{"compound": "Ca4Gd4Be9O19", "space_group": "R-3", "method": "ML-r2SCAN meta-GGA", "birefringence": 0.025}
{"compound": "ordered AlAs0.5P0.5", "space_group": "I-42d", "system": "(110) face", "method": "ML-r2SCAN+rVV10", "predicted gap at face [eV]": 1.49}
{"compound": "nickel monosilicide (011) covered by antimony(0001)", "method": "ML-r2SCAN+rVV10", "remark": "this method failed a lab check", "work of adhesion (at most twice the metal's surface energy) [J/m²]": 0.60}
{"compound": "C14H4N2O8Cu2", "space_group": "P4_2/mnm", "method": "ML-r2SCAN+rVV10", "elastic constant (C11) [GPa]": 40}